These calculated values have been blurred a little, so none is exact.

Approximate DFT-r2SCAN | Lu on Hf's site next to N on O's site in monoclinic HfO2 (P21/c) | lowest calculated energy vs. the NN pair (charge -2, separation 4.45 Å) | about -0.22 eV
With approximate DFT-HSE06, the energy barrier for three-dimensional migration for Si migration by the interstitial mechanism in Y2O3 (Ia-3, bixbyite, charge +4) is 3.27 eV.
For Ca on La's site next to N on O's site in rhombohedral LaAlO3 (R-3c), the Eb (positive = bound) for Ca_La[−1] + N_O[+4] → (Ca_La-N_O)[+3] at the approximate DFT-r2SCAN level of theory is 1.55 eV.
For the Mg_In-Vac_In complex in cubic In2O3 (remark: the host may rearrange around Mg_In–v_In(+1)), the approximate DFT-HSE06 ε(0/+1) − Ev is 1.47 eV.
For the partition energy ΔE_part (Si0.5Ge0.5 − Si) of an interstitial bromine impurity at the film-substrate interface of Si0.5Ge0.5 on Si(110) (areal density 1.19 × 10¹⁴ cm⁻²) (remark: another sort of site lies lower; the alloy is an ordered stand-in), approximate DFT-r2SCAN yields about -0.3 eV.
Here the bulk-to-interface segregation energy ΔE_seg (Si0.75Ge0.25 bulk reference) for substitutional Se on Ge or Si sites at the Si/Si0.75Ge0.25(001) heterointerface (areal density 1.66 × 10¹⁴ cm⁻²) (remark: the alloy is an ordered stand-in) is given by approximate DFT-r2SCAN as about -0.07 eV.
Going by approximate DFT-r2SCAN, the partition energy ΔE_part (GaAs − Ge) for an interstitial oxygen impurity at the film-substrate interface of GaAs on Ge(110) (areal density 1.46 × 10¹⁴ cm⁻²) should be 0.6 eV.
